A fitted model's guesses for real and hypothetical materials (not simulated directly):

- SrFeSn4 [Cmcm], (310) surface: ML-RPBE surface energy 0.4 J/m²
- Pt3Zn/GaAs(100): ML-r²SCAN with HSE06 band edges (remark: this method failed a lab check) electron barrier 0.7 eV
- HgNp2I6 [P-31m]: ML-r²SCAN+rVV10 mean electron mass 9 electron masses
- Rb2La2PaS6 [#12]: ML-r²SCAN+rVV10 mean electron mass 2.4 electron masses
- Ru2ZnSn [Fm-3m], (311) surface: ML-DFT (PBEsol) work function 4.4 eV
- Al0.6875Ga0.3125N/In0.1875Ga0.8125N on ZnO(0001): ML-HSE06+SOC (remark: this method failed a lab check) hole barrier from the first layer into the second -0.5 eV
- melt-quenched amorphous Hf–As–P (27 at.% Hf, 39 at.% As and 34 at.% P): ML-r²SCAN+rVV10 (remark: a learned potential made the glass) density 7.3 g/cm³
- ScAlTiO5 [#15], Ti-on-Sc antisite (Ti_Sc), in the growth that favours it most: ML-r²SCAN with HSE06 band edges (remark: further charges may be stable) formation energy with Fermi level in mid gap -1.5 eV
- melt-quenched amorphous Sb–Te (6 at.% Sb and 94 at.% Te): ML-r²SCAN+rVV10 (remark: a learned potential made the glass) Young's modulus 19 GPa
- LaHgO2 [#33], Cl substitutional on O (Cl_O): ML-r²SCAN with HSE06 band edges (remark: further charges may be stable) transition level above valence band (0/-1) 1.9 eV
- amorphous Ge15S53Te21Se11: ML-hybrid DFT (HSE06) (remark: a learned potential made the glass) estimated gap without tail states 2.2 eV
- ZrTa2Cu6Pt3Au12 [#156]: ML-DFT (r2SCAN) bulk modulus 174 GPa